Rough figures, taken from calculations and perturbed at random.

Next is the Ru (10-11) grain boundary with B segregated to interstitial sites 1 and 3, where approximate LDA (Quantum ESPRESSO, on a learned potential's structure) puts the grain boundary segregation energy per defect at -1.39 eV.
Based on approximate DFT (r2SCAN), the grain boundary segregation energy per defect for a Σ3(110) twist grain boundary in Mo with S substituted at both the loose site and the tight site is estimated at about -1.28 eV.
In this work, the grain boundary segregation energy per defect for a Σ9(114) grain boundary in W (structure 2) with Cl at both interstitial site 2 and the spacious substitutional site at the approximate HSE06 (Ansatz, on a learned potential's structure, mesh ang: 24) level is about -2.95 eV.
The entry for a Σ7(123) grain boundary in Rh with H at interstitial site 1, P at interstitial site 3, substitutional H at the loose site and substitutional S at the tight site records the approximate r2SCAN (VASP, on a learned potential's structure, cutoff ev: 450, mesh ang: 32, semicore: True) grain boundary segregation energy per defect as -0.7 eV.
Property: grain boundary segregation energy per defect; system: a Σ5(210) grain boundary in Cu with O in hole 1, in a 2-fold cell; approximate LDA (VASP, on a learned potential's structure) value: about -1.11 eV.
Method: approximate HSE06 (Ansatz, on a learned potential's structure, coarse mesh); property: grain boundary segregation energy per defect; structure: the Cu Σ11(332) grain boundary with C at interstitial site 1 and O substituted at the loose site; value: about -1.08 eV.
Here the grain boundary segregation energy per defect for a Σ9(221) grain boundary in Ir with O in hole 1 is given by approximate DFT (r2SCAN) as -0.9 eV.
